Estimates for ideal, clean interfaces

At the ML-estimated r2SCAN+rVV10 level, a film of Ru2Si(001) (Pnma) on NbAs(101) (I41md) shows a work of interfacial separation of 3.76 J m-2. According to ML-estimated r2SCAN+rVV10, a film of CrB(010) (Cmcm) on CuAl2(101) (I4/mcm) has a work of interfacial separation of 4.06 J m-2. According to ML-estimated r2SCAN+rVV10, P63/mmc Mg(10-11) on Fm-3m Co(111) has a work of interfacial separation of 2.66 J m-2. At the ML-estimated r2SCAN+rVV10 level, a film of GaGeTe(0001) (R-3m) on K2Pt(111) (Fm-3m) shows a work of interfacial separation of 0.27 J m-2. According to ML-estimated r2SCAN+rVV10, a film of ScS(100) (Fm-3m) on BaSnF6(01-12) (R-3) (remark: this method failed a lab check: work of separation) has a work of interfacial separation of 1.46 J m-2. At the ML-estimated r2SCAN+rVV10 level, a film of Li(110) (Im-3m) on RuGa2(001) (Fddd) (remark: this method failed a lab check: work of separation) shows a work of interfacial separation of 2.26 J m-2. According to ML-estimated r2SCAN+rVV10, a film of MoP2(010) (Cmc21) on LaZn5(11-21) (P6/mmm) has a work of interfacial separation of 2.04 J m-2. At the ML-estimated r2SCAN+rVV10 level, a film of AuZn(111) (Pm-3m) on Se(10-10) (P3121) (remark: this method failed a lab check: work of separation) shows a work of interfacial separation of 1.02 J m-2. According to ML-estimated r2SCAN+rVV10, C2/m BiSe2(100) on Fm-3m RbBr(110) has a work of interfacial separation of 0.36 J m-2. According to ML-estimated r2SCAN+rVV10, a film of Mg(10-10) (P63/mmc) on CoSn2(101) (I4/mcm) has a work of interfacial separation of 1.4 J m-2. According to ML-estimated r2SCAN+rVV10, a film of Mo3Al2C(100) (P4132) on Ag2SiS3(001) (P21/c) (remark: this method failed a lab check: work of separation) has a work of interfacial separation of 1.92 J m-2. At the ML-estimated r2SCAN+rVV10 level, Ir(111) on top of LaAlO3(10−14) (rhombohedral perovskite structure) (remark: this method failed a lab check: a work of adhesion's change between two substrates) shows a work of separation (WoS) of 1.45 J m-2. At the ML-estimated r2SCAN+rVV10 level, a film of Sr2Nb5O9(001) (P4/mmm) on GaSb(100) (F-43m) (remark: this method failed a lab check: work of separation) shows a work of interfacial separation of 1.13 J m-2. At the ML-estimated r2SCAN+rVV10 level, a film of Ga(111) (Cmce) on V2AlC(10-10) (P63/mmc) shows a work of interfacial separation of 2.16 J m-2. At the ML-estimated r2SCAN+rVV10 level, a film of LaH2(111) (Fm-3m) on Ru(0001) (P63/mmc) shows a work of interfacial separation of 2.97 J m-2. At the ML-estimated r2SCAN+rVV10 level, a film of Ti2AlN(0001) (P63/mmc) on LaZn(100) (Pm-3m) shows a work of interfacial separation of 3.47 J m-2. At the ML-estimated r2SCAN+rVV10 level, Os(0001) on top of BaO(001) (rock salt structure) (remark: this method failed a lab check: a work of adhesion's change between two substrates) shows a work of separation (WoS) of 0.86 J m-2. At the ML-estimated r2SCAN+rVV10 level, a film of Ti(0001) (P63/mmc) on Sc5Ge3(0001) (P63/mcm) shows a work of interfacial separation of 3.33 J m-2. At the ML-estimated r2SCAN+rVV10 level, a film of Co(0001) (P63/mmc) on TiIr3(110) (Pm-3m) shows a work of interfacial separation of 4.24 J m-2. According to ML-estimated r2SCAN+rVV10, a film of PdGa(110) (P213) on Sn(110) (I41/amd) has a work of interfacial separation of 2.09 J m-2. According to ML-estimated r2SCAN+rVV10, P21/m V2O5(001) on Fd-3m ZnRh2O4(111) has a work of interfacial separation of 1.2 J m-2. At the ML-estimated r2SCAN+rVV10 level, a film of Ta2AlC(0001) (P63/mmc) on KCl(100) (Fm-3m) (remark: this method failed a lab check: work of separation) shows a work of interfacial separation of 0.39 J m-2. At the ML-estimated r2SCAN+rVV10 level, a film of HfRu(100) (Pm-3m) on CaPtO3(011) (Cmcm) (remark: this method failed a lab check: work of separation) shows a work of interfacial separation of 6.36 J m-2. According to ML-estimated r2SCAN+rVV10, a film of LaScO3(001) (Pnma) on CuI(110) (F-43m) has a work of interfacial separation of 1.04 J m-2.